# Neural-network predictions for possibly hypothetical materials

With ML-r2SCAN+U, we obtain for double perovskite La<sub>2</sub>MgSnO<sub>6</sub> (for T = 300 K) a percentage of the inverse lifetime of heat-carrying phonons due to four-phonon collisions of 6.3.

With ML-r2SCAN+rVV10, we obtain for CaGeAs<sub>2</sub> (I-42d) (for T = 300 K) a percentage of the inverse lifetime of heat-carrying phonons due to four-phonon collisions of 18.9.

With ML-r2SCAN+rVV10, we obtain for Po2O3F2 (Cmc21) (at 300 K) a percentage of the inverse lifetime of heat-carrying phonons due to four-phonon collisions of 11.5.

Calculations on MgZn<sub>3</sub>Si<sub>2</sub>O<sub>8</sub> (Pm) (for T = 300 K) with ML-r2SCAN yield a percentage of the inverse lifetime of heat-carrying phonons due to four-phonon collisions of 9.7.